Learned estimates of DFT results for materials that may not exist:

cubic Au12NiLa4 (Im-3m) by ML-r2SCAN meta-GGA -> opaque-surface solar absorptance α_sol 39 %
monoclinic cesium dititanate (C2/m), (001) slab, from the bulk band edges by ML-HSE06 hybrid DFT -> E_vac − E_CBM 0.0 eV
hexagonal LaTeZn (P-62m) by ML-r2SCAN meta-GGA -> intensity reflection coefficient at 450 nm 35 %
orthorhombic Ni4Pd4Ba3 (Immm) by ML-r2SCAN+rVV10 -> N(EF) 0.52 per eV per atom
cubic sodium sulfide (Fm-3m), substitutional Rh impurity at the Na site (Rh_Na), at the chemical potential limit most favorable to the defect by ML-r2SCAN with HSE06 band edges (remark: further charges may be stable) -> ΔEf(q = +2) with the Fermi energy at the VBM -0.6 eV
monoclinic Ru2AuAgSe5 (P21/c) by ML-r2SCAN+rVV10 -> width of the photon-energy range with hyperbolic dispersion 0.00 eV
rhombohedral PdLa3S6 (R-3), at a temperature of 300 K by ML-r2SCAN meta-GGA -> lattice contribution to the thermal conductivity with 100 nm grains 1.5 W m-1 K-1
orthorhombic Ce2GeSb (Cmcm) by ML-r2SCAN+rVV10 -> interband part of Im ε(ω) at a photon energy of 5 eV 9
Ni4Ag2Sn7 (C2/m) by ML-r2SCAN meta-GGA -> interband part of Im ε(ω) at a photon energy of 1 eV 43
rhombohedral Co6Al3Ca2C13 (R-3m) by ML-r2SCAN meta-GGA -> ρλ 51 ×10⁻¹⁶ Ω m²
monoclinic NbTi15CuPb7O40 (Cm) by ML-r2SCAN meta-GGA -> valence-band separation Ev1 − Ev2 0.25 eV
orthorhombic RhCoCr2 (Pmmm) by ML-r2SCAN meta-GGA -> (ρλ)_max (worst transport axis) 14 ×10⁻¹⁶ Ω m²
rhombohedral InBiS3 (R3c) by ML-r2SCAN, of the electrons alone, at long wavelengths -> linear birefringence 0.09
LaMgInTe3 (Cmcm) by ML-r2SCAN+rVV10 and r2SCAN -> frequency of the strongest IR mode 176 1/cm
orthorhombic GaUSi (Pnma) by ML-r2SCAN meta-GGA -> cohesive energy per atom 4.7 eV/atom
monoclinic TlGeIF2 (P21/m) by ML-r2SCAN + spin-orbit coupling -> r²SCAN bandgap including SOC 2.7 eV